Surrogate-model predictions

estimated r2SCAN+rVV10 run on P4/mmm FePt(001) on Pm-3m CsCl(100) (remark: this method failed a lab check: work of separation) finished: work of separation = 0.74 J/m²
estimated r2SCAN+rVV10 run on RuAl (110)/TlI (001) stack (remark: this method failed a lab check: work of separation) finished: work of separation = 1.12 J/m²
estimated r2SCAN+rVV10 run on PtSn (10-10)/Hf2S (10-12) stack finished: work of separation = 2.82 J/m²
estimated r2SCAN+rVV10 run on Pm-3m Fe4N(110) on Pm-3m FeRh(100) finished: work of separation = 4.58 J/m²
estimated r2SCAN+rVV10 run on fcc Co (110)/ScPtSb (110) stack (remark: this method failed a lab check: work of separation) finished: work of separation = 2.95 J/m²
estimated r2SCAN+rVV10 run on IrGe (001)/LiCl (100) stack (remark: this method failed a lab check: work of separation) finished: work of separation = 0.37 J/m²
estimated r2SCAN+rVV10 run on P-3m1 TiSe2(0001) on C2/m Nb6C5(11-1) finished: work of separation = 1.95 J/m²
estimated r2SCAN+rVV10 run on Pd4S (001)/Rb2PbCl6 (111) stack (remark: this method failed a lab check: work of separation) finished: work of separation = 1.44 J/m²
estimated r2SCAN+rVV10 run on R3m Sb2TeSe2(0001) on Fm-3m HfO2(111) finished: work of separation = 0.3 J/m²
estimated r2SCAN+rVV10 run on V3S (101)/LaBr3 (10-10) stack (remark: this method failed a lab check: work of separation) finished: work of separation = 0.7 J/m²
estimated r2SCAN+rVV10 run on Ag (111)/MgBr2 (0001) stack (remark: this method failed a lab check: work of separation) finished: work of separation = 0.32 J/m²
estimated r2SCAN+rVV10 run on VIr3 (111)/Hf (0001) stack finished: work of separation = 5.69 J/m²
estimated r2SCAN+rVV10 run on Pt6Si5 (001)/AlB2-type YSi2 (11-20) stack finished: work of separation = 2.56 J/m²
estimated r2SCAN+rVV10 run on In (110)/Tm (0001) stack finished: work of separation = 2.42 J/m²
estimated r2SCAN+rVV10 run on RuO2 (100)/Ta2B (211) stack finished: work of separation = 4.77 J/m²
estimated r2SCAN+rVV10 run on Mo2GaC (0001)/Cu2WS4 (001) stack (remark: this method failed a lab check: work of separation) finished: work of separation = 2.18 J/m²
estimated r2SCAN+rVV10 run on Pnma IrGe(001) on Pbcn Rh2O3(010) (remark: this method failed a lab check: work of separation) finished: work of separation = 2.54 J/m²
estimated r2SCAN+rVV10 run on Pm-3m LaSn3(111) on Pnma TaVO5(010) (remark: this method failed a lab check: work of separation) finished: work of separation = 1.04 J/m²
estimated r2SCAN+rVV10 run on Pm-3m Ni3Si(110) on Cmcm NiB(110) finished: work of separation = 4.99 J/m²
estimated r2SCAN+rVV10 run on FeNi (001)/ThS2 (001) stack (remark: this method failed a lab check: work of separation) finished: work of separation = 1.99 J/m²
estimated r2SCAN+rVV10 run on YPd3 (100)/LiZnP (110) stack (remark: this method failed a lab check: work of separation) finished: work of separation = 2.24 J/m²
estimated r2SCAN+rVV10 run on LaCu2 (10-10)/Si2N2O (110) stack (remark: this method failed a lab check: work of separation) finished: work of separation = 2.36 J/m²
estimated r2SCAN+rVV10 run on Ta2Se (001)/TlBiS2 (10-14) stack (remark: this method failed a lab check: work of separation) finished: work of separation = 0.38 J/m²
estimated r2SCAN+rVV10 run on PbCl2 (001)/MoSe2 (0001) stack finished: work of separation = 0.28 J/m²